Estimated by a model fitted to DFT

crystal, symmetry, system, method, remark, result
diamond, -, nearest-neighbour configuration of interstitial Be and Be substituting for C, surrogate HSE06, shallow levels aren't counted, transition level above valence band (0/-1) 2.25 eV
HfZrO4, Pc, "Ag on Hf's site next to Y on Hf's site, an ordered alloy", ML-estimated HSE06, shallow levels aren't counted, transition level above valence band (0/-1) 0.91 eV
beta-Ga2O3, C2/m, nearest-neighbor pair of a Mo_Ga substitution and molybdenum replacing a gallium atom, ML-predicted HSE06, -, binding energy (positive if they attract) (Mo_Ga(+1) + Mo_Ga(+2) → Mo_Ga–Mo_Ga(+3)) -0.65 eV
wurtzite BeO, -, Ga interstitial in charge state +3, ML-estimated r2SCAN, -, energy barrier for diffusion (excluding formation) 1.67 eV
YOF, -, "interstitial Be in the +2 charge state, rhombohedral", ML-estimated r2SCAN, -, rate-limiting migration barrier 1.13 eV
monoclinic HfO2, -, Mo on Hf's site next to Ta on Hf's site, ML-HSE06, -, pair binding energy at total charge +1 0.04 eV
wurtzite GaN, -, S_N-Y_Ga complex, ML-HSE06, -, binding energy for E_F pinned at mid-gap -0.15 eV
monoclinic ZrO2, -, substitutional Ag on the Zr sublattice paired with substitutional Sc on the Zr sublattice, ML-estimated HSE06, shallow levels aren't counted, thermodynamic charge transition level (-1/-2) from the valence band 1.28 eV
wurtzite ZnO, P63mc, La_Zn-Si_Zn pair, ML-estimated HSE06, -, binding energy of the pair in charge state +3 -0.81 eV
zinc-blende GaP, -, first-neighbour pair formed by the F_i defect and substitutional Li on the Ga site, ML-predicted HSE06, shallow levels aren't counted, transition level for -1/-2 relative to the VBM 1.38 eV
beta-Si3N4, -, complex of Be on the Si site and substitutional Ti on the Si sublattice, estimated HSE06, -, binding energy of the -2 complex 0.31 eV
Al2O3, C2/m, "Ni interstitial [+1], θ-phase", estimated r2SCAN, -, energy barrier for diffusion (excluding formation) 0.16 eV
zinc-blende InP, -, Ti at a site normally held by In adjacent to Ca at a site normally held by In, surrogate HSE06, -, fixed-charge binding energy for Ca_In(-1) + Ti_In(0) → Ca_In–Ti_In(-1) 0.07 eV
α-quartz SiO2, -, P_O-O_i pair, ML-estimated HSE06, shallow levels aren't counted, +3/+2 thermodynamic level (from VBM) 0.85 eV
NiSi2, Fm-3m, "Lu migration by the vacancy mechanism, fluorite-type, on Ni's site, paired with a vacancy of Ni", ML-predicted r2SCAN, -, migration enthalpy 3.32 eV
zinc-blende BAs, -, Ru_int [0], ML-r2SCAN, -, migration barrier 1.5 eV
zinc-blende SiGe, -, "substitutional Co on the Ge site and a single Si atom replacing Ge on neighbouring sites, an ordered alloy", ML-HSE06, -, binding energy (positive if they attract) (Co_Ge(-1) + Si_Ge(0) → Co_Ge–Si_Ge(-1)) 0.16 eV
rutile SnO2, -, complex of a Sc_Sn substitution and a F_i interstitial, ML-HSE06, -, "binding energy, neutral complex from neutral partners 1.01 eV"
Si, Fd-3m, "Sb_Si–V_Si complex, q = +2, diamond-cubic", estimated r2SCAN, -, hopping barrier for long-range diffusion 1.59 eV
bulk 2H-MoS2, -, In substituting for Mo with one Nb atom in place of a host Mo atom as its nearest neighbour, ML-estimated HSE06, shallow levels aren't counted, -2/-3 level relative to the VBM 0.88 eV
bulk hexagonal BN, -, nearest-neighbour configuration of interstitial H and the Fe_i defect, surrogate HSE06, shallow levels aren't counted, E(0/-1) − E_VBM 5.16 eV
2H-WS2, P63/mmc, first-neighbour pair formed by Re occupying one W site and a single Se atom replacing S, estimated HSE06, shallow levels aren't counted, transition level above valence band (+1/0) 1.02 eV
rock-salt MgO, -, In occupying one Mg site directly beside one Co atom in an interstitial position, ML-predicted HSE06, -, binding energy of the +3 complex -1.01 eV
wurtzite AlN, -, B on Al's site next to Ta on Al's site, ML-HSE06, shallow levels aren't counted, -1/-2 level relative to the VBM 5.45 eV